Estimates from a network trained on simulations for materials that may not exist:

When In0.625Ga0.375P/GaAs0.125P0.625Sb0.25 on GaAs(001) is calculated with ML-HSE06+SOC (remark: this method failed a lab check), the ΔE_c (GaAs0.125P0.625Sb0.25 relative to In0.625Ga0.375P) is 0.3 eV.